Estimates from a network trained on simulations (not simulated directly).

Calculations on amorphous 44.9Ga$_{2}$O$_{3}$–43.5SiO$_{2}$–11.6ZrO$_{2}$ (mol%) with ML-r²SCAN with HSE06's shift (remark: a learned potential made the glass; this method failed a lab check) yield an estimated Tauc optical gap of 4.47 eV.